Approximate values from a learned model for known or invented materials (not first-principles results).

We ran ML-r2SCAN on the La-Hg compound LaHg<sub>3</sub> (P6<sub>3</sub>/mmc) and found that its bulk modulus is 58 GPa. We ran ML-r2SCAN on largely disordered Al<sub>3</sub>Pb on an amorphous Al<sub>2</sub>O<sub>3</sub> substrate, with 4.5 interfacial O atoms per nm² (remark: a learned potential made the glass) and found that its unrelaxed work of separation is 2.39 J/m². We ran ML-r2SCAN+D4, without spin-orbit coupling, averaged at 300 K, over all directions on Ge<sub>6</sub>As<sub>8</sub>Se<sub>3</sub> (P31m) and found that its mean hole mass is 0.54 mₑ. When a two-layer HfNCl slab is calculated with ML-r2SCAN+rVV10 (remark: this method failed a lab check), the work of separation is 0.251 J/m². When crystalline NbZrN<sub>2</sub> on an amorphous ZrO<sub>2</sub> substrate is calculated with ML-r2SCAN (remark: a learned potential made the glass), the unrelaxed work of separation is 2.41 J/m². We ran ML-r2SCAN+rVV10 on B<sub>4</sub>MgSe<sub>7</sub> (P-3m1) and found that its bulk modulus is 46.0 GPa. We ran an ML model of a dielectric-dependent hybrid with spin–orbit coupling on β-AlIn0.25Ga0.75O3/β-Al1.5In0.25Ga0.25O3 on β-Al0.25Ga1.75O3(001) (remark: this method failed a lab check) and found that its electron barrier from the first layer into the second is 0.34 eV. We ran ML-r2SCAN on ZnGa<sub>4</sub>As<sub>4</sub>Te (I-4) and found that its bulk modulus is 65 GPa.